Surrogate-model predictions

## hexagonal La2O3 (P-3m1), N_O substitution next to selenium at an oxygen site
surrogate HSE06 results
binding energy associated with N_O(+1) + Se_O(0) → N_O–Se_O(+1): 1.15 eV